Machine-learning estimates, not calculations

crystal, symmetry, case, method, result
GeO₂, #136, "Nb interstitial migration, rutile, charge state +2", ML-predicted HSE06, migration barrier 1.94 eV
baddeleyite-type HfO₂, -, Sn_{Hf}-Hᵢ, ML-estimated HSE06, binding energy for neutral pair from neutral constituents (> 0 is attractive) 1.13 eV